ML-DD-RSH-CAM gives a K_{Ag} center in silver copper platinum oxide Ag2CuPtO4 (P2/m, No. 10) (remark: further charges may be stable) a (0/-) thermodynamic transition level above the valence band edge of 2.11 eV.
ML-r²SCAN gives the (201) surface of La3BN2S (Cmcm) a work function φ of 1.97 eV.
ML-r²SCAN gives amorphous Si79La14Mg7 oxide (remark: a learned potential made the glass) an energy of formation (E_form) of -3.02 eV per atom.
ML-PBEsol gives the (023) surface of Ti3AsN (Cmcm) a surface energy of 2.02 J/m².
ML-r²SCAN predicts that the crystalline Ti3YN4/amorphous zirconia interface (remark: a learned potential made the glass) has an unrelaxed work of adhesion of 2.20 J/m².
ML-r2SCAN+rVV10 gives calcium oxide (110) covered by palladium(001) (remark: this method failed a lab check) a work of interfacial separation per unit area of 1.78 J/m².
ML-r²SCAN predicts that the (131) surface of zirconium niobium phosphide ZrNb2P (Cmcm, No. 63) has a work function φ of 3.78 eV.
ML-HSE06 gives Ge43Sb15Se33Te9 glass (remark: a learned potential made the glass) a predicted E_g excluding tail states of 1.46 eV.
ML-r²SCAN gives the (0001) surface of ScSiSe3 (P-31m, No. 162) (from the bulk band edges) an ionisation energy of 6.27 eV.
ML-RPBE gives the (151) surface of intermetallic YSn2 (Cmcm, No. 63) an energy of adsorption of OH (GGA-RPBE) of -1.39 eV.
ML-r2SCAN+rVV10 gives Al0.72B0.21Bi0.07O1.5 glass (remark: a learned potential made the glass) a formation energy relative to the pure elements of -2.95 eV per atom.
an ML model of a learned potential predicts that Mg0.64Al0.24Ti0.12O1.24 glass has a specific mass of 3.14 g cm⁻³.